Approximate values from a learned model for materials that may not exist (not calculations).

With ML-r2SCAN, we obtain for the (1 1 3) CoCu2Al3 surface [P4/mmm, No. 123] a vacuum work function of 4.55 eV.